Task: estimate the ML-r2SCAN result for monoclinic HgCu₃MnLi₂SbO₁₅ (P2₁/c).
Answer: formation energy from the elements -0.88 eV/atom

Task: estimate the ML-r2SCAN+rVV10 result for Li8AsCl5 (P-6m2) (remark: without LO-TO splitting).
Answer: ω_max(Γ) 475 cm-1

Task: estimate the ML-r2SCAN+rVV10 result for Au (111)/TiB (101) (remark: this method failed a lab check).
Answer: separation work 2.98 J/m^2

Q: What does ML-r2SCAN+rVV10 give for (La₂O₃)₀.₅₇₁(Al₂O₃)₀.₂₁₄(ZrO₂)₀.₂₁₄ glass (remark: a learned potential made the glass)?
A: The E-modulus is 91 GPa.

Q: What does ML-r2SCAN+U give for rhombohedral CoNd₂Ba₂Te₂O₁₂ (R3̄) (T = 300 K)?
A: The lattice contribution to thermal conductivity in the isotopically pure limit is 2.73 W/(m K).

Task: estimate the ML-r2SCAN result for monoclinic Sn₄Ni₃ (C2/m).
Answer: orientation-averaged linear expansion coefficient α(300 K) 13.3 ×10⁻⁶ K⁻¹

Q: What does ML-r2SCAN give for the (011) face of orthorhombic Cd₅Cu₂NdO₁₂ (Immm)?
A: The γ_surf is 0.83 J/m^2.

Q: What does ML-r2SCAN give for orthorhombic Mn₅Rh (Cmmm)?
A: The compression modulus is 102 GPa.

Task: estimate the ML-HSE06 result for a S atom occupying a F lattice site in monoclinic ScRb₃F₆ (P2₁/c) (remark: further charges may be stable).
Answer: donor level (0/1+) above E_v 3.78 eV

Q: What does ML-r2SCAN+rVV10 give for the (310) surface of LiGaGe6 (P-1)?
A: The γ_surf is 1.10 J/m^2.

Q: What does ML-r2SCAN+rVV10 with HSE06 band edges give for monolayer α-In2Se3 (tetrahedral In down) on TiTe2 (remark: this method failed a lab check)?
A: The n-type SBH is 1.00 eV.

Q: What does ML-r2SCAN+rVV10 give for cubic Mo (100) covered by hexagonal Mg (101̄1) (remark: this method failed a lab check)?
A: The ideal work of separation (W_sep) is 2.88 J/m^2.

Task: estimate the ML-HSE06+SOC result for Ge/Si₀.₉₆₈₇₅Ge₀.₀₃₁₂₅, pseudomorphic on In₀.₆₂₅Al₀.₃₇₅As(001) (remark: this method failed a lab check).
Answer: barrier height for holes going from Ge to Si₀.₉₆₈₇₅Ge₀.₀₃₁₂₅ 0.48 eV

Q: What does ML-r2SCAN with HSE06 band edges give for an O monovacancy in hexagonal HfSrSi₃O₉ (P6̄c2) (remark: further charges may be stable)?
A: The acceptor ionization energy (1-/0) is 6.28 eV.

Q: What does ML-HSE06 give for triclinic In₃CoO₆ (P1̄)?
A: The formation energy from the elements is -1.50 eV/atom.

Q: What does ML-r2SCAN+U give for trigonal Co₂GaSr₆Sb₃O₁₈ (P3m1)?
A: The formation energy from the elements is -2.38 eV/atom.

Task: estimate the ML-r2SCAN with HSE06 band edges result for Nb4N5 on AlSb(110) (remark: this method failed a lab check).
Answer: n-type SBH 1.05 eV

Task: estimate the ML-r2SCAN with HSE06 band edges result for CaPb₃/SiGe (100) (remark: this method failed a lab check).
Answer: n-type SBH 0.46 eV

Task: estimate the ML-r2SCAN result for tetragonal AuF₃ (P4₂/mcm).
Answer: conduction-band effective mass 1.40 m_0

Q: What does ML-r2SCAN give for trigonal Hf₅Rb₄S₁₂ (P3̄m1)?
A: The conduction-band effective mass is 0.69 m_0.

Task: estimate the ML-r2SCAN result for a-SiO₂/a-HfO₂ (oxide layer: 75% Cs + 25% Sc) (remark: a learned potential made the glass; this method failed a lab check; the HfO2 is largely crystalline).
Answer: change in threshold voltage -1.746 V

Q: What does ML-r2SCAN give for Fe in the Mo matrix (T = 750 K)?
A: The grain boundary segregation free energy is -0.61 eV.

Task: estimate the ML-r2SCAN+U result for Li2AlO3 (Cmce) (remark: without LO-TO splitting).
Answer: ω_max(Γ) 892 cm-1

Q: What does ML-HSE06+SOC give for In0.25Al0.75Sb/In0.875Ga0.125As0.875P0.125 on InAs(001) (remark: this method failed a lab check)?
A: The barrier height for electrons going from In₀.₂₅Al₀.₇₅Sb to In₀.₈₇₅Ga₀.₁₂₅As₀.₈₇₅P₀.₁₂₅ is -1.29 eV.